Estimated by a model fitted to DFT

1. zinc telluride, interstitial vanadium diffusion, net charge 0: estimated r²SCAN migration barrier 1.02 eV
2. monoclinic hafnium oxide, vacancy-mediated Br diffusion on the O sublattice, singly negative: ML-predicted HSE migration barrier 3.51 eV
3. SiC (F-43m), Au migration by the vacancy mechanism, 3C, on C's site, paired with a vacancy of C, charge +1: estimated r²SCAN migration barrier 4.91 eV
4. cuprite cuprous oxide, interstitial Ge diffusion, doubly positive: ML-predicted r²SCAN migration barrier 0.63 eV
5. θ-alumina, vacancy-mediated Se diffusion on the O sublattice, net charge 0: ML-r²SCAN migration barrier 4.31 eV
6. zinc-blende boron nitride, interstitial Se diffusion, net charge 0: estimated r²SCAN migration barrier 2.51 eV
7. rutile titanium dioxide, interstitial Zr diffusion, doubly positive: ML-predicted HSE migration barrier 1.77 eV
8. WC-type tantalum nitride, vacancy-mediated Zn diffusion on the N sublattice: estimated r²SCAN migration barrier 4.91 eV
9. zinc-blende boron arsenide, interstitial Ti diffusion, net charge +4: surrogate r²SCAN migration barrier 2.77 eV
10. monoclinic zirconia, vacancy-mediated Se diffusion on the O sublattice, net charge 0: surrogate r²SCAN migration barrier 2.81 eV
11. rutile tin dioxide, interstitial Pd diffusion, singly positive: surrogate r²SCAN migration barrier 0.32 eV